Estimated by a model fitted to DFT

monoclinic HfO2 in P21/c, P occupying one O site as a nearest neighbour of interstitial Co | ML-estimated HSE06 (remark: shallow levels aren't counted) | +7/+5 charge-state transition energy above the VBM 1.48 eV
alpha-Al2O3 in R-3c, Hf_Al substitution next to substitutional Y on the Al sublattice | ML-predicted HSE06 (remark: shallow levels aren't counted) | +2/+1 charge-state transition energy above the VBM 0.12 eV